ML estimates for known or invented materials

We ran ML-r2SCAN+rVV10 on Pt16H28N2NiO10S4 [P-1] and found that its estimated E_g (direct) is 0.9 eV.